Output of a DFT surrogate for known or invented materials (not simulated directly).

Calculations on Ni₃O₆P in Cmc2₁, #36 with ML-HSE06 yield an estimated band-gap energy of 0.97 eV. With ML-r²SCAN, we obtain for CaWB3 in I41/amd a G of 129 GPa. Calculations on one molybdenum and one tantalum atom with their lattice sites swapped in Mo₂TaAs₂ in P3̄m1, #164 (charge: 0) with ML-r²SCAN yield an energy required to interchange two atoms on nearby lattice sites of 0.55 eV. Calculations on CaH₂O₂ in I4₁/amd, #141 with ML-HSE06 yield an estimated band-gap energy of 6.41 eV. Calculations on Sr₄AsBr₅ in C2/m, #12 with ML-HSE06 yield an estimated band-gap energy of 2.60 eV. Calculations on a vacancy on the Li sublattice in ordered Cs₀.₅Li₀.₅LaS₂ in Cmcm, #63 (in the growth regime where the defect forms most readily) with ML-r²SCAN with HSE06 band edges (remark: further charges may be stable) yield a formation energy with the Fermi level at midgap of 0.60 eV. Calculations on amorphous Si7Ga6Se87 with ML-r²SCAN+D3 (remark: a learned potential made the glass) yield an estimated energy gap excluding band tails of 1.55 eV. With ML-r²SCAN, we obtain for Sc₄C₂ON in I4̄m2, #119 a G of 121 GPa. Calculations on a FeCd₂AsO₆(0001) slab in R3, #146 with ML-r²SCAN yield a surface energy of 0.82 J/m². Calculations on a PdNb₂Se₆(100) slab in Cmc2₁, #36 with an ML model of the study of adsorption in HSE06 (starting from r²SCAN's structures) yield a H adsorption energy (HSE06) of 0.29 eV. Calculations on In0.1875Al0.5Ga0.3125Sb/InAs on GaSb(110) with ML-HSE06+SOC (remark: this method failed a lab check) yield a valence band lineup (In₀.₁₈₇₅Al₀.₅Ga₀.₃₁₂₅Sb measured from InAs) of 0.51 eV. Calculations on TiS₃ monolayer on a Pd(100) electrode with ML-r²SCAN+rVV10 yield an unrelaxed work of separation W_sep of 1.92 J/m².